Machine-learning estimates, not calculations

compound	space group	system	functional	migration barrier [eV]
4H-SiC	P63mc	vacancy-mediated La diffusion on the Si sublattice, 3+ charge state	estimated DFT-r2SCAN	4.97
rutile TiO2	P42/mnm	Si_i diffusion, 2+ charge state	ML-predicted DFT-r2SCAN	0.99
monoclinic HfO2	P21/c	P_i diffusion, 3+ charge state	ML-estimated DFT-HSE06	2.57